# Surrogate-model predictions for known or invented materials (not simulated directly)

La24Y4Sc5GaGe (P-4m2) | ML-r²SCAN | bulk over shear modulus: 1.68
LiCoSbO4 (P-1) | ML-r²SCAN | bulk over shear modulus: 2.01